compound & functional & remark & ρ [g/cm3] \\
\hline
non-crystalline Bi–Sr–O (25.3 at.% Bi, 18.3 at.% Sr and 56.3 at.% O) & ML-r²SCAN+rVV10 & a learned potential made the glass & 6.67 \\
non-crystalline TaSbTeSe (atomic ratio Ta:Sb:Te:Se = 34:16:32:18) & ML-r²SCAN+rVV10 & a learned potential made the glass & 8.23 \\
amorphous Co$_{0.73}$B$_{0.11}$P$_{0.16}$ & ML-r2SCAN meta-GGA & a learned potential made the glass & 7.95 \\
non-crystalline Hf–Y–Al–La–O–N (25.3 at.% Hf, 5.1 at.% Y, 4.7 at.% Al, 3.9 at.% La, 41.6 at.% O and 19.6 at.% N) & ML-r²SCAN+rVV10 & a learned potential made the glass & 8.17 \\
non-crystalline Zn–Zr–Te–Ta–O (15 at.% Zn, 9.4 at.% Zr, 8.6 at.% Te, 4.5 at.% Ta and 62.4 at.% O) & ML-r²SCAN+rVV10 & a learned potential made the glass & 5.92 \\
non-crystalline Te–Y–O (21.7 at.% Te, 13.9 at.% Y and 64.3 at.% O) & ML-r²SCAN+rVV10 & a learned potential made the glass & 5.34 \\
non-crystalline Si–Al–Sr–O (28.2 at.% Si, 4.5 at.% Al, 2.1 at.% Sr and 65.2 at.% O) & ML-r²SCAN+rVV10 & a learned potential made the glass & 2.43 \\
amorphous Ca73Zr11Mg16 & ML-r2SCAN meta-GGA & a learned potential made the glass & 2.05 \\
non-crystalline In–Li–Ga–O (23.1 at.% In, 15.7 at.% Li, 7.4 at.% Ga and 53.7 at.% O) & ML-r²SCAN+rVV10 & a learned potential made the glass & 5.61 \\
non-crystalline Si–P–K–O (20.9 at.% Si, 9.8 at.% P, 2 at.% K and 67.3 at.% O) & ML-r²SCAN+rVV10 & a learned potential made the glass & 2.32 \\
non-crystalline Al–Ca–Si–O (18.8 at.% Al, 13.1 at.% Ca, 9 at.% Si and 59.2 at.% O) & ML-r²SCAN+rVV10 & a learned potential made the glass & 2.84 \\
non-crystalline NiIrSiN (atomic ratio Ni:Ir:Si:N = 50:25:10:15) & ML-r2SCAN meta-GGA & a learned potential made the glass & 11.83 \\
a-FeCoB (atomic ratio Fe:Co:B = 85:6:9) & ML-r2SCAN meta-GGA & a learned potential made the glass & 7.58 \\
non-crystalline Sr–Si–B–O (23 at.% Sr, 9.8 at.% Si, 9.8 at.% B and 57.4 at.% O) & ML-r²SCAN+rVV10 & a learned potential made the glass & 3.74 \\
amorphous Fe40Si38P22 oxide & ML-r²SCAN+rVV10 & a learned potential made the glass & 3.02 \\
non-crystalline Si–Zr–Y–Ca–O–N (23 at.% Si, 7.5 at.% Zr, 5.9 at.% Y, 5.4 at.% Ca, 23.8 at.% O and 34.3 at.% N) & ML-r²SCAN+rVV10 & a learned potential made the glass & 3.80 \\
a-WFe (atomic ratio W:Fe = 65:35) & ML-r2SCAN meta-GGA & a learned potential made the glass & 15.85 \\
non-crystalline In–Nb–W–Ti–O (10 at.% In, 10 at.% Nb, 6.2 at.% W, 5 at.% Ti and 68.8 at.% O) & ML-r²SCAN+rVV10 & a learned potential made the glass & 5.46 \\
amorphous Fe35Co31B34 & ML-r2SCAN meta-GGA & a learned potential made the glass & 7.48 \\
non-crystalline InGeS (atomic ratio In:Ge:S = 53:11:36) & ML-r²SCAN+rVV10 & a learned potential made the glass & 5.42 \\
non-crystalline Y–Al–Hf–O (16.1 at.% Y, 14.2 at.% Al, 8.1 at.% Hf and 61.6 at.% O) & ML-r²SCAN+rVV10 & a learned potential made the glass & 5.58 \\
amorphous La52Mo37Nb11 oxide & ML-r²SCAN+rVV10 & a learned potential made the glass & 5.78 \\
non-crystalline SiSb (atomic ratio Si:Sb = 63:37) & ML-r²SCAN+rVV10 & a learned potential made the glass & 4.33 \\
non-crystalline SnGeS (atomic ratio Sn:Ge:S = 30:14:56) & ML-r²SCAN+rVV10 & a learned potential made the glass & 4.04 \\
amorphous Mo73Al17Zr10 & ML-r2SCAN meta-GGA & a learned potential made the glass & 8.40 \\
non-crystalline Si–Al–O–N (24.4 at.% Si, 16.3 at.% Al, 31.4 at.% O and 27.9 at.% N) & ML-r²SCAN+rVV10 & a learned potential made the glass & 2.91 \\
non-crystalline Hf–La–O–N (33.5 at.% Hf, 4.6 at.% La, 38.4 at.% O and 23.6 at.% N) & ML-r²SCAN+rVV10 & a learned potential made the glass & 9.44 \\
a-AlNb (atomic ratio Al:Nb = 82:18) & ML-r2SCAN meta-GGA & a learned potential made the glass & 4.22 \\
non-crystalline Hf–Y–B–O (27.6 at.% Hf, 4.1 at.% Y, 2.8 at.% B and 65.5 at.% O) & ML-r²SCAN+rVV10 & a learned potential made the glass & 8.59 \\
amorphous Co58P26B16 & ML-r2SCAN meta-GGA & a learned potential made the glass & 7.13 \\
non-crystalline Y–Mg–Si–O–N (17.5 at.% Y, 16.1 at.% Mg, 12.5 at.% Si, 26.9 at.% O and 26.9 at.% N) & ML-r²SCAN+rVV10 & a learned potential made the glass & 3.95 \\
non-crystalline Si–Zr–O (22 at.% Si, 11.3 at.% Zr and 66.7 at.% O) & ML-r²SCAN+rVV10 & a learned potential made the glass & 3.18 \\